Machine-learning estimates for real and hypothetical materials

At the ML-r²SCAN+rVV10 with HSE06 band edges level, oxygen at the sulfur position (O_S) in hafnium trisulphide (P2_1/m, #11) (remark: further charges may be stable) shows an E(0/−1) - E_VBM of 1.9 eV.
At the ML-r²SCAN with HSE06 band edges level, copper at an interstitial site (Cu_i) in hexagonal tungsten bronze-type aluminium trifluoride (remark: further charges may be stable) shows an E(0/−1) - E_VBM of 8.4 eV.
At the ML-r²SCAN with HSE06 band edges level, N on O's site in Li5AlO4 (Pbca) (remark: further charges may be stable) shows an E(0/−1) - E_VBM of 3.4 eV.
At the ML-DD-RSH-CAM level, nitrogen at the oxygen position (N_O) in double perovskite GeLa2MgO6 (remark: further charges may be stable) shows an E(0/−1) - E_VBM of 2.9 eV.
At the ML-r²SCAN with HSE06 band edges level, a selenium-on-magnesium antisite (Se_Mg) in MgSe4Y2 (Pnma, #62) (remark: further charges may be stable) shows an E(0/−1) - E_VBM of 1.5 eV.
At the ML-r²SCAN with HSE06 band edges level, magnesium at the lanthanum position (Mg_La) in AlBeLa3S7 (P6_3, #173) (remark: further charges may be stable) shows an E(0/−1) - E_VBM of 0.6 eV.
At the ML-DFT-HSE06 level, silicon at the sulfur position (Si_S) in emplectite BiCuS2 (remark: further charges may be stable) shows an E(0/−1) - E_VBM of 0.6 eV.
At the ML-DFT-HSE06 level, fluorine at the selenium position (F_Se) in S3SeW2 (Pm, #6) (remark: further charges may be stable) shows an E(0/−1) - E_VBM of 1.4 eV.